Machine-learning estimates, not calculations

formula; symmetry; case; method; result
silicon; -; complex of a Pd_Si substitution and a Mn atom at an interstitial site; surrogate HSE06; association energy for Pd_Si(-1) + Mn_i(0) → Pd_Si–Mn_i(-1) 1.43 eV
SiC; P63mc; vacancy-assisted Ca on C sites (with V_C) with charge -2, 4H; ML-estimated r2SCAN; migration enthalpy 4.16 eV
cubic In2O3; -; extra, interstitial Cl atom beside Ca substituting for In; ML-estimated HSE06; binding energy for Ca_In(-1) + Cl_i(+1) → Ca_In–Cl_i(0) 0.81 eV
wurtzite AlN; -; complex of a single N vacancy and an interstitial Na atom at nearest-neighbour separation; estimated HSE06; fixed-charge binding energy (q = -2) 2.83 eV